Machine-learning estimates, not calculations

1. quartz (SiO₂) in No. 154, complex of interstitial vanadium and interstitial K: ML-predicted hybrid DFT (HSE06) (remark: shallow levels aren't counted) (2+/+) level relative to the valence band maximum 4.23 eV
2. 4H-SiC, complex of a native C interstitial and C-site Sn: ML-estimated hybrid DFT (HSE06) binding energy (p-type limit, EF = Ev, > 0 is attractive) 0.77 eV
3. Si₂N₂O in No. 36, complex of interstitial vanadium and interstitial Be: ML-estimated hybrid DFT (HSE06) (remark: shallow levels aren't counted) (3+/+) level relative to the valence band maximum 2.5 eV
4. alpha-quartz GeO₂, complex of Ge-site Zr and Ge-site Hf: ML-predicted hybrid DFT (HSE06) (remark: shallow levels aren't counted) (+/0) level relative to the valence band maximum 0.61 eV
5. monoclinic HfO2 in P21/c, P on O's site next to Si on Hf's site: surrogate hybrid DFT (HSE06) binding energy (P_{O}[7+] + Si_{Hf}[0] → (P_{O}–Si_{Hf})[7+], > 0 is attractive) 2.85 eV
6. wurtzite AlN in P63mc, Be on Al's site next to interstitial N: surrogate hybrid DFT (HSE06) (remark: shallow levels aren't counted) (2+/+) level relative to the valence band maximum 1 eV
7. C-type Sc₂O₃, complex of O-site N and Sc-site La: ML-predicted hybrid DFT (HSE06) binding energy (La_{Sc}[0] + N_{O}[0] → (La_{Sc}–N_{O})[0], > 0 is attractive) 0.13 eV
8. beta-Si₃N₄, complex of Si-site Zr and Si-site In: estimated hybrid DFT (HSE06) (remark: shallow levels aren't counted) (+/0) level relative to the valence band maximum 0.09 eV
9. wurtzite ZnO, complex of O-site Se and Zn-site Fe: ML-estimated hybrid DFT (HSE06) binding energy (neutral pair from neutral constituents, > 0 is attractive) 0.21 eV
10. rutile TiO₂, complex of interstitial Mn and Ti-site Ga: ML-predicted hybrid DFT (HSE06) binding energy (Ga_{Ti}[0] + Mnᵢ[4+] → (Ga_{Ti}–Mnᵢ)[4+], > 0 is attractive) 0.51 eV
11. Cu2O in Pn-3m, Fe on Cu's site next to Ta on Cu's site: ML-hybrid DFT (HSE06) binding energy (neutral pair from neutral constituents, > 0 is attractive) 0.46 eV
12. c-BN, complex of B-site Sn and B-site Si: ML-hybrid DFT (HSE06) binding energy (neutral pair from neutral constituents, > 0 is attractive) 1.62 eV
13. monoclinic Ga₂O₃, complex of Ga-site Ti and Ga-site Mn: surrogate hybrid DFT (HSE06) (remark: shallow levels aren't counted) (2+/+) level relative to the valence band maximum 1.28 eV
14. alpha-CaF₂, complex of F-site Si and Ca-site Nb: ML-hybrid DFT (HSE06) (remark: shallow levels aren't counted) (2+/+) level relative to the valence band maximum 4.42 eV
15. rhombohedral LaAlO₃ in No. 167, complex of La-site Si and Al-site Sc: ML-predicted hybrid DFT (HSE06) (remark: shallow levels aren't counted) (+/-) level relative to the valence band maximum 4.6 eV
16. zinc blende CdTe in No. 216, complex of the Te vacancy and Cd-site B: estimated hybrid DFT (HSE06) (remark: shallow levels aren't counted) (3+/+) level relative to the valence band maximum 0.83 eV